Task: estimate the ML-r2SCAN+rVV10 result for Cs9Rb3Br8Cl4 [P-1].
Answer: formation energy -2.10 eV/atom

Task: estimate the ML-r2SCAN meta-GGA result for the (100) surface of FePd4Cu4 [I4/mmm].
Answer: specific surface energy 1.77 J m-2

Task: estimate the ML-r2SCAN+rVV10 with HSE06 band edges result for a W (110) coating on LaInO3 (100).
Answer: n-type barrier height 0.82 eV

Q: What does ML-HSE06 + SOC give for In0.3125Ga0.6875N/Al0.5Ga0.5N on ZnO(0001) (remark: this method failed a lab check)?
A: The Ec(Al0.5Ga0.5N) - Ec(In0.3125Ga0.6875N) is 1.33 eV.

Task: estimate the ML-r2SCAN+rVV10 result for amorphous Hf90B10 oxynitride with 48% N (remark: a learned potential made the glass).
Answer: density ρ 9.57 g/cm³

Q: What does ML-r2SCAN meta-GGA give for a (0 0 1) slab of neptunium titanium phosphide NpTiP [Pnma]?
A: The E_vac − EF is 3.31 eV.

Q: What does ML-r2SCAN meta-GGA give for IrAsSe [I4/m]?
A: The effective hole mass is 0.51 m₀.

Q: What does ML-r2SCAN, quasi-harmonic to first order give for the Mn-Ga-Ni-Au compound MnGa2Ni12Au9 [Im-3m]?
A: The mean linear thermal expansion coefficient at 300 K from r2SCAN is 14.1 10⁻⁶/K.

Q: What does ML-r2SCAN meta-GGA give for a (1 1 2)-oriented CaIr2SiIn surface [P4/nmm]?
A: The E_vac − EF is 4.12 eV.

Task: estimate the ML-RPBE result for a (1 1 0) slab of Zr-In compound Zr5In [Cmmm].
Answer: adsorption energy of OH calculated with the RPBE functional -2.02 eV

Q: What does ML-r2SCAN meta-GGA give for Co86Ni14 metallic glass (at.%) (remark: a learned potential made the glass; the modulus is about 15% above a fully relaxed glass's)?
A: The elastic modulus is 154 GPa.

Q: What does ML-r2SCAN+rVV10 give for a (2 2 1) slab of cadmium copper bismuth selenide Cd3Cu4Bi3Se5 [Fm-3m]?
A: The E_vac − EF is 4.57 eV.